crystal; space group; method; zero point energy [meV/atom]
carbon disulphide (CS2); P63mc; ML-r²SCAN+rVV10; 74.1